Rough figures, taken from calculations and perturbed at random

rhombohedral LaAlO3, Mg_Al center by approximate HSE06 → trap level Et − Ev (0/−) 0.75 eV